Estimates, from a fitted model

For each compound: ML-estimated θ_D [K]; ML-estimated enthalpy of formation ΔH_f [eV atom⁻¹]
tetragonal La4Lu (I4/m) 147 -0.05
TaZr4P2 344 -1.06
In2Si 196 0.04
AlBRh 519 -0.60
AgHoTe2 179 -1.02
Cs1.2Tl1.8Sb0.995I0.995Te0.01 109 -0.63
Zr2CdS 296 -1.01
La2Ni3Ge5 334 -0.71